Pt4BaGe (1 0 0) (No. 12) was studied in ML-r2SCAN meta-GGA, where its surface energy equals 0.94 J/m².
Within ML-r2SCAN+rVV10, the (103) surface of Ca7Bi3 (I4/mmm) is found to have a surface energy of 0.65 J/m².
ThLi2S3 (1 3 1) (No. 12) was studied in ML-r2SCAN meta-GGA, where its surface energy equals 0.44 J/m².
Zn5Te3Se2 (1 0 1) (No. 139) was studied in ML-r2SCAN+rVV10, where its surface energy equals 0.37 J/m².
BiSnY2 (01-111) (No. 166) was studied in ML-DFT (PBEsol), where its surface energy equals 0.75 J/m².
Al2NiC2 (2 0 1) (No. 115) was studied in ML-r2SCAN meta-GGA, where its surface energy equals 1.61 J/m².
Within ML-r2SCAN meta-GGA, Pt3Ti (1 1 4) (No. 74) is found to have a surface energy of 2.03 J/m².
Within ML-r2SCAN+rVV10, Zr6SmNdO2 (1 0 0) (No. 38) is found to have a surface energy of 1.60 J/m².